amorphous As73La27 oxide
functional: ML-DFT (r2SCAN)
remark: a learned potential made the glass
form. energy: -2.3 eV atom⁻¹

C2H8CoMoN2O4 in P21/c
functional: ML-r2SCAN+rVV10
effective mass of holes: 18 m₀

gallium(III) phosphate in P21
functional: ML-DFT (r2SCAN)
effective mass of holes: 8 m₀

InP/In0.1875Al0.0625Ga0.75As0.5Sb0.5, coherently strained to (001)-oriented InAs
functional: ML-HSE06+SOC
remark: this method failed a lab check
CBO (In0.1875Al0.0625Ga0.75As0.5Sb0.5 − InP): 0.0 eV

a-Ta0.63Y0.32Ba0.05Ox
functional: ML-r2SCAN+rVV10
remark: a learned potential made the glass
mass per unit volume: 7.1 g/cc

Mo2Ga2Al7 in C2/m
functional: ML-DFT (r2SCAN)
Drude plasma energy ħΩ_p: 3.3 eV

Mo2CuSi2 in C2/m
functional: ML-DFT (r2SCAN)
Drude plasma energy ħΩ_p: 2.8 eV

ZrBe8Si2Ni6 in Pm, (001) surface
functional: ML-DFT (r2SCAN)
surface energy σ: 2.0 J/m²

Pt3Sn(111) on ZrN(001) (rock salt structure)
functional: ML-r2SCAN+rVV10
remark: this method failed a lab check
work of separation: 3.0 J/m²

ScHfN in P21/m
functional: ML-DFT (r2SCAN)
resistivity ρ at 300 K: 39 μΩ-cm

Al2O3 with a W3Zn metal gate
functional: ML-DFT (r2SCAN)
remark: a learned potential made the glass; this method failed a lab check
effective gate work function φm,eff: 4.0 eV

BaGaAlTe4 in P4/nbm
functional: ML-r2SCAN+rVV10
me*: 0.27 m₀

interface between Si0.7Zn0.3O1.7 and Ge
functional: ML-r2SCAN with hybrid band edges
remark: a learned potential made the glass; this method failed a lab check
CBO (Si0.7Zn0.3O1.7 relative to Ge): 3.1 eV

monoclinic HoP5O14 (20-1) in C2/c, from the bulk band edges
functional: ML-hybrid DFT (HSE06)
remark: 4f levels left out
ionization potential (IP): 10.7 eV

La2MgZnTe5 in Cmc21, F_{Te}
functional: ML-r2SCAN+rVV10 with HSE06 band edges
remark: further charges may be stable
E(+/0) - E_VBM: 1.3 eV

Ca3TcH7 in P63/mmc, (11-20) surface, from the bulk band edges
functional: ML-hybrid DFT (HSE06)
ionization potential (IP): 3.9 eV